Machine-learning estimates, not calculations

## SiC, Cu_int(+2), 4H
estimated HSE06 results
energy barrier for diffusion (excluding formation): 1.76 eV